A fitted model's guesses for materials that may not exist (not simulated directly).

ML-r²SCAN+rVV10 shifted to the HSE06 gap run on B7H5BrN2S in P-1 finished: direct absorption onset at α = 1 μm⁻¹ = 4.29 eV
ML-r²SCAN+U shifted to the HSE06 gap run on monoclinic Mg₂Co₅Ag₃H₁₂F₈ in C2 finished: direct absorption onset at α = 1 μm⁻¹ = 3.33 eV
ML-r²SCAN+rVV10 shifted to the HSE06 gap run on NaTaS4 in C2/c finished: direct absorption onset at α = 1 μm⁻¹ = 1.79 eV
ML-r²SCAN+rVV10 shifted to the HSE06 gap run on orthorhombic SrHg₂MnTe₄ in Cmcm finished: direct absorption onset at α = 1 μm⁻¹ = 1.34 eV
ML-r²SCAN shifted to the HSE06 gap run on monoclinic Sr₃CaU₂N₆ in C2/m finished: direct absorption onset at α = 1 μm⁻¹ = 1.98 eV
ML-r²SCAN shifted to the HSE06 gap run on SrYb(CrN2)Cl2 in Cm finished: direct absorption onset at α = 1 μm⁻¹ = 1.82 eV
ML-r²SCAN shifted to the HSE06 gap run on monoclinic Sr₂YRuO₆ in P2₁/c finished: direct absorption onset at α = 1 μm⁻¹ = 2.89 eV
ML-r²SCAN+U shifted to the HSE06 gap run on monoclinic Lu₂NiO₄ in P2₁/c finished: direct absorption onset at α = 1 μm⁻¹ = 4.58 eV
ML-r²SCAN shifted to the HSE06 gap run on trigonal ZnPtTeO₆ in P3̄1c finished: direct absorption onset at α = 1 μm⁻¹ = 3.72 eV
ML-r²SCAN shifted to the HSE06 gap run on KTl3(SeO4)2 in P-3m1 finished: direct absorption onset at α = 1 μm⁻¹ = 4.75 eV
ML-r²SCAN shifted to the HSE06 gap run on rhombohedral Rb₃VO₃Se in R3c finished: direct absorption onset at α = 1 μm⁻¹ = 4.12 eV
ML-r²SCAN+U shifted to the HSE06 gap run on triclinic TlMo₂O₂Cl₇ in P1̄ finished: direct absorption onset at α = 1 μm⁻¹ = 2.96 eV
ML-r²SCAN shifted to the HSE06 gap run on CsLu(NH2)4 in C2/c finished: direct absorption onset at α = 1 μm⁻¹ = 4.29 eV
ML-r²SCAN shifted to the HSE06 gap run on Li2CuI3 in Cmc21 finished: direct absorption onset at α = 1 μm⁻¹ = 4.37 eV
ML-r²SCAN+rVV10 shifted to the HSE06 gap run on orthorhombic Sn₂Cu₃O₂(NO₃)₂(SeO₃)₂ in Cmc2₁ finished: direct absorption onset at α = 1 μm⁻¹ = 3.62 eV
ML-r²SCAN+U shifted to the HSE06 gap run on tetragonal Sr₂CuO₂Br₂ in I4/mmm finished: direct absorption onset at α = 1 μm⁻¹ = 3.38 eV
ML-r²SCAN+rVV10 shifted to the HSE06 gap run on triclinic C₁₂H₁₂BrFN₂O₃ in P1̄ finished: direct absorption onset at α = 1 μm⁻¹ = 3.95 eV
ML-r²SCAN shifted to the HSE06 gap run on Ge3Mg3V2S8 in C2 finished: direct absorption onset at α = 1 μm⁻¹ = 1.62 eV
ML-r²SCAN shifted to the HSE06 gap run on trigonal ZrH₂S in P3̄m1 finished: direct absorption onset at α = 1 μm⁻¹ = 1.28 eV
ML-r²SCAN shifted to the HSE06 gap with spin–orbit coupling run on triclinic Pb(AsF₆)F in P1̄ finished: direct absorption onset at α = 1 μm⁻¹ = 5.98 eV
ML-r²SCAN+rVV10 shifted to the HSE06 gap run on orthorhombic SbPO₄ in Pnma finished: direct absorption onset at α = 1 μm⁻¹ = 5.63 eV
ML-r²SCAN shifted to the HSE06 gap run on monoclinic PoVO₄H in C2/m finished: direct absorption onset at α = 1 μm⁻¹ = 3.92 eV
ML-r²SCAN shifted to the HSE06 gap run on monoclinic CaGe(AlO₃)₂ in C2/c finished: direct absorption onset at α = 1 μm⁻¹ = 5.72 eV
ML-r²SCAN shifted to the HSE06 gap run on FrV2SbO8 in P-3 finished: direct absorption onset at α = 1 μm⁻¹ = 4.69 eV